Values estimated by a neural network for known or invented materials (not first-principles results).

We ran ML-r²SCAN on the Ni–4H-SiC(000$\bar{1}$) interface and found that its interfacial energy σ is 1.06 J m⁻².

We ran ML-r²SCAN on WB2 on Ga2AsSb(001) and found that its interfacial energy σ is 1.73 J m⁻².

When the CrSi–Si(100) interface, with Al segregation is calculated with ML-r²SCAN, the interfacial energy σ is 1.54 J m⁻².

When the Nb$_{3}$Pb–Ge(100) interface is calculated with ML-r²SCAN, the interfacial energy σ is 0.45 J m⁻².